Rough figures, taken from calculations and perturbed at random

| crystal | symmetry | case | method | remark | result |
|---|---|---|---|---|---|
| 4H-SiC | P6_3mc, no. 186 | vanadium incorporated on the silicon sublattice paired with chlorine incorporated on the carbon sublattice | approximate HSE | - | binding energy of the complex for neutral pair from neutral constituents (isolated defects minus complex) 1.59 eV |
| fluorite CaF2 | - | complex of La in place of one Ca atom and a La atom occupying a Ca site | approximate HSE06 | the host may rearrange around La_Ca–La_Ca(-1) | 0/-1 ionization level above the VBM 8.6 eV |
| beta-Si3N4 | P63/m | single N vacancy with the H interstitial as its nearest neighbour | approximate HSE06 | - | complex binding energy, v_N(-2) + H_i(-1) → v_N–H_i(-3) 0.63 eV |
| wurtzite GaN | - | nearest-neighbour pair of a vacancy on the Ga sublattice and Be at a site normally held by Ga | approximate HSE06 | Be_Ga–v_Ga can rearrange into a lower defect | Fermi-level-dependent binding energy at mid-gap 0.34 eV |
| monoclinic HfO2 | P21/c | Ca on Hf's site next to interstitial H | approximate HSE06 | the host may rearrange around Ca_Hf(0) | binding energy (positive if they attract) (between neutral defects) 4.82 eV |
| bulk hexagonal BN | - | Al atom occupying a B site paired with substitutional Mg on the B sublattice | approximate HSE06 | Al_B–Mg_B(+1) has rearranged away from the named sites | Fermi-level-dependent binding energy at the valence band's top 0.74 eV |
| wurtzite AlN | - | Si substituting for Al next to an extra, interstitial N atom | approximate HSE06 | - | energy released by the reaction Si_Al(+1) + N_i(-1) → Si_Al–N_i(0) 0.8 eV |
| wurtzite BeO | - | one F atom in place of a host O atom and the Be monovacancy side by side | approximate HSE06 | - | transition level for +2/+1 relative to the VBM 0.37 eV |